Machine-learning estimates, not calculations

Within surrogate r2SCAN+rVV10, cubic VN (100) on top of rock-salt CdO (100) (remark: this method failed a lab check: work of separation) is found to have a work of separation W<sub>sep</sub> of 1.45 J/m².